Estimated by a model fitted to DFT

crystal, symmetry, case, theory, remark, result
m-HfO2, -, nearest-neighbour configuration of Sn at a site normally held by Hf and N occupying one O site, surrogate HSE06, -, binding energy (positive if they attract) (N_O(+3) + Sn_Hf(0) → N_O–Sn_Hf(+3)) 0.59 eV
2H-AlN, -, Sc in place of one Al atom paired with interstitial Co, ML-estimated HSE06, shallow levels aren't counted, thermodynamic charge transition level (+2/+1) from the valence band 1.59 eV
β-Ga2O3, -, S_O-Sc_Ga complex, ML-estimated HSE06, -, reaction energy gain for S_O(0) + Sc_Ga(0) → S_O–Sc_Ga(0) -0.31 eV
SiC, P63mc, "diffusing Zr interstitials carrying total charge +2, 4H", surrogate HSE06, -, energy barrier for diffusion (excluding formation) 2.24 eV
diamond cubic Si, -, 1NN complex of Mg occupying one Si site with Pt occupying one Si site, surrogate HSE06, -, pair binding energy for a Fermi level at mid-gap 2 eV
monoclinic ZrO2, P21/c, nearest-neighbour configuration of the W-on-Zr substitution and Sr on the Zr sublattice, ML-estimated HSE06, shallow levels aren't counted, transition level above valence band (0/-1) 3.4 eV
"Hf0.5Zr0.5O2 in hafnia's polar orthorhombic form, with Hf and Zr in alternate (001) planes", -, P on O's site next to W on Zr's site, estimated HSE06, -, "energy lowering upon pairing, P_O(-1) + W_Zr(-3) → P_O–W_Zr(-4) 0.38 eV"
wurtzite GaN, P63mc, Na_Ga-Ta_Ga complex, surrogate HSE06, -, binding energy (attraction positive) for Na_Ga(-1) + Ta_Ga(+2) → Na_Ga–Ta_Ga(+1) 1.41 eV
β-Si3N4, -, Lu-on-Si substitution paired with substitutional O on the N site at nearest-neighbour distance, ML-predicted HSE06, -, binding energy associated with Lu_Si(-1) + O_N(-1) → Lu_Si–O_N(-2) 0.33 eV
h-BN, P63/mmc, B_N-Fe_B complex, ML-HSE06, -, stabilization energy of the pair in B_N(-2) + Fe_B(-1) → B_N–Fe_B(-3) -0.13 eV
α-Al2O3, -, Zn substituting for Al beside In replacing an Al atom, surrogate HSE06, -, fixed-charge binding energy for In_Al(0) + Zn_Al(-1) → In_Al–Zn_Al(-1) 0.05 eV
α-quartz SiO2, -, single Br atom replacing O next to the V_O defect, ML-predicted HSE06, shallow levels aren't counted, ε(+3/+1) above the valence band maximum 1.61 eV
CaF2, -, "N_F-V_F pair in charge state -1, fluorite-type", estimated HSE06, -, kinetic barrier to long-range diffusion 1.54 eV